amorphous SiO2/HfO2 with an oxide layer of 75% Sn and 25% Sr by ML-r²SCAN (remark: a learned potential made the glass; this method failed a lab check; the HfO2 is largely crystalline) -> ΔVt -0.348 V
SiO2/HfO2 (amorphous, oxide dipole layer with W/Rb = 75/25) by ML-r²SCAN (remark: a learned potential made the glass; this method failed a lab check; the HfO2 is largely crystalline) -> ΔVt -0.877 V
SiO2/HfO2 (amorphous, oxide dipole layer with Mo/Te = 50/50) by ML-r²SCAN (remark: a learned potential made the glass; this method failed a lab check; the HfO2 is largely crystalline) -> ΔVt -0.651 V
amorphous SiO2/HfO2 with an oxide layer of 75% Cs and 25% Sr by ML-r²SCAN (remark: a learned potential made the glass; this method failed a lab check; the HfO2 is largely crystalline) -> ΔVt -2.056 V
amorphous SiO2/HfO2 with an oxide layer of 75% V and 25% Cs by ML-r²SCAN (remark: a learned potential made the glass; this method failed a lab check; the HfO2 is largely crystalline) -> ΔVt -0.878 V
amorphous SiO2/HfO2 with an oxide layer of 50% V and 50% Rb, at 3.6×10¹⁴ cations/cm² by ML-r²SCAN (remark: a learned potential made the glass; this method failed a lab check; the HfO2 is largely crystalline) -> ΔVt -1.201 V
SiO2/HfO2 (amorphous, oxide dipole layer with Sc/Mg = 50/50) by ML-r²SCAN (remark: a learned potential made the glass; this method failed a lab check; the HfO2 is largely crystalline) -> ΔVt -0.258 V
amorphous SiO2/HfO2 with an oxide layer of 75% Pm and 25% La by ML-r²SCAN (remark: a learned potential made the glass; this method failed a lab check; the HfO2 is largely crystalline) -> ΔVt -0.580 V
SiO2/HfO2 (amorphous, oxide dipole layer with La/Li = 50/50) by ML-r²SCAN (remark: a learned potential made the glass; this method failed a lab check; the HfO2 is largely crystalline) -> ΔVt -0.793 V
SiO2/HfO2 (amorphous, oxide dipole layer with W/In = 75/25) by ML-r²SCAN (remark: a learned potential made the glass; this method failed a lab check; the HfO2 is largely crystalline) -> ΔVt -0.209 V
amorphous SiO2/HfO2 with an oxide layer of 75% Sr and 25% Ta by ML-r²SCAN (remark: a learned potential made the glass; this method failed a lab check; the HfO2 is largely crystalline) -> ΔVt -0.932 V
SiO2/HfO2 (amorphous, oxide dipole layer with Nb/W = 75/25) by ML-r²SCAN (remark: a learned potential made the glass; this method failed a lab check; the HfO2 is largely crystalline) -> ΔVt -0.226 V
SiO2/HfO2 (amorphous, oxide dipole layer with B/Ag = 75/25) by ML-r²SCAN (remark: a learned potential made the glass; this method failed a lab check; the HfO2 is largely crystalline) -> ΔVt -0.624 V
amorphous SiO2/HfO2 with an oxide layer of 75% Al and 25% Sc by ML-r²SCAN (remark: a learned potential made the glass; this method failed a lab check; the HfO2 is largely crystalline) -> ΔVt 0.070 V
SiO2/HfO2 (amorphous, oxide dipole layer with Ca/Zr = 50/50) by ML-r²SCAN (remark: a learned potential made the glass; this method failed a lab check; the HfO2 is largely crystalline) -> ΔVt -0.494 V
SiO2/HfO2 (amorphous, oxide dipole layer with Yb/Sr = 75/25) by ML-r²SCAN (remark: a learned potential made the glass; this method failed a lab check; the HfO2 is largely crystalline) -> ΔVt -0.528 V
SiO2/HfO2 (amorphous, oxide dipole layer with Bi/W = 50/50) by ML-r²SCAN (remark: a learned potential made the glass; this method failed a lab check; the HfO2 is largely crystalline) -> ΔVt -0.485 V
amorphous SiO2/HfO2 with an oxide layer of 75% Ta and 25% Be by ML-r²SCAN (remark: a learned potential made the glass; this method failed a lab check; the HfO2 is largely crystalline) -> ΔVt -0.067 V
SiO2/HfO2 (amorphous, oxide dipole layer with Lu/Th = 75/25) by ML-r²SCAN (remark: a learned potential made the glass; this method failed a lab check; the HfO2 is largely crystalline) -> ΔVt -0.255 V
SiO2/HfO2 (amorphous, oxide dipole layer with Be/Ta = 50/50) by ML-r²SCAN (remark: a learned potential made the glass; this method failed a lab check; the HfO2 is largely crystalline) -> ΔVt 0.017 V
SiO2/HfO2 (amorphous, oxide dipole layer with Ta/Hg = 75/25) by ML-r²SCAN (remark: a learned potential made the glass; this method failed a lab check; the HfO2 is largely crystalline) -> ΔVt -0.520 V
amorphous SiO2–HfO2 dielectric stack whose Sr–Po–O interlayer contains 10.9×10¹⁴ cations per square centimetre (50% Sr and 50% Po) by ML-r²SCAN (remark: a learned potential made the glass; this method failed a lab check; the HfO2 is largely crystalline) -> ΔVt -1.078 V
SiO2/HfO2 (amorphous, oxide dipole layer with La/Sr = 75/25) by ML-r²SCAN (remark: a learned potential made the glass; this method failed a lab check; the HfO2 is largely crystalline) -> ΔVt -0.815 V
SiO2/HfO2 (amorphous, oxide dipole layer with Nb/Ti = 50/50) by ML-r²SCAN (remark: a learned potential made the glass; this method failed a lab check; the HfO2 is largely crystalline) -> ΔVt -0.164 V
SiO2/HfO2 (amorphous, oxide dipole layer with Li/Th = 75/25) by ML-r²SCAN (remark: a learned potential made the glass; this method failed a lab check; the HfO2 is largely crystalline) -> ΔVt -0.838 V
SiO2/HfO2 (amorphous, oxide dipole layer with Sc/Lu = 50/50) by ML-r²SCAN (remark: a learned potential made the glass; this method failed a lab check; the HfO2 is largely crystalline) -> ΔVt -0.183 V
SiO2/HfO2 (amorphous, oxide dipole layer with Gd/Ba = 75/25) by ML-r²SCAN (remark: a learned potential made the glass; this method failed a lab check; the HfO2 is largely crystalline) -> ΔVt -0.748 V
SiO2/HfO2 (amorphous, oxide dipole layer with C/Ti = 75/25) by ML-r²SCAN (remark: a learned potential made the glass; this method failed a lab check; the HfO2 is largely crystalline) -> ΔVt -0.407 V
amorphous SiO2/HfO2 with an oxide layer of 50% C and 50% Ca by ML-r²SCAN (remark: a learned potential made the glass; this method failed a lab check; the HfO2 is largely crystalline) -> ΔVt -0.766 V
SiO2/HfO2 (amorphous, oxide dipole layer with Dy/Sm = 75/25) by ML-r²SCAN (remark: a learned potential made the glass; this method failed a lab check; the HfO2 is largely crystalline) -> ΔVt -0.415 V
amorphous SiO2/HfO2 with an oxide layer of Ga, at 3.6×10¹⁴ cations/cm² by ML-r²SCAN (remark: a learned potential made the glass; this method failed a lab check; the HfO2 is largely crystalline) -> ΔVt 0.134 V
SiO2/HfO2 (amorphous, oxide dipole layer with Cs/B = 75/25) by ML-r²SCAN (remark: a learned potential made the glass; this method failed a lab check; the HfO2 is largely crystalline) -> ΔVt -1.953 V